{"formula": "PuMn2Mg3O9", "sg": "C2/m", "xc": "ML-HSE", "estimated VBM–CBM gap [eV]": 1.82}
{"formula": "VAsO4", "sg": "Pnma", "xc": "ML-HSE", "estimated VBM–CBM gap [eV]": 3.25}
{"formula": "Ta2Ti5O14", "sg": "Cmmm", "xc": "ML-HSE", "estimated VBM–CBM gap [eV]": 0.21}
{"formula": "Al3HfSi6", "sg": "Pmc2_1", "xc": "ML-HSE", "estimated VBM–CBM gap [eV]": 0.00}
{"formula": "PdMgB", "sg": "P2_1/c", "xc": "ML-HSE", "estimated VBM–CBM gap [eV]": 0.00}
{"formula": "Sr2SiHg3Te6", "sg": "P4/nmm", "xc": "ML-HSE", "estimated VBM–CBM gap [eV]": 0.30}
{"formula": "Zn2Mg3O5", "sg": "Cmc2_1", "xc": "an ML model of an optimally tuned hybrid with spin-orbit coupling", "estimated VBM–CBM gap [eV]": 5.31}
{"formula": "NdNaP10", "sg": "P3_112", "xc": "ML-DD-RSH-CAM with spin-orbit coupling", "remark": "4f levels left out", "estimated VBM–CBM gap [eV]": 1.83}
{"formula": "Al2CaO4", "sg": "P2_1/m", "xc": "an ML model of an optimally tuned hybrid", "estimated VBM–CBM gap [eV]": 8.57}
{"formula": "C22H18N4O4", "sg": "P-1", "xc": "ML-HSE", "estimated VBM–CBM gap [eV]": 3.09}
{"formula": "YPO4", "sg": "P6_422", "xc": "ML-DD-RSH-CAM", "estimated VBM–CBM gap [eV]": 9.71}
{"formula": "CeCuON", "sg": "Pmc2_1", "xc": "ML-HSE", "estimated VBM–CBM gap [eV]": 1.70}